Estimated by a model fitted to DFT

monoclinic HfO2, nearest-neighbour pair of the Be_i defect and one F atom in place of a host O atom
functional: ML-predicted HSE06
binding energy (positive if they attract) (Fermi level at the conduction band's bottom): 0.99 eV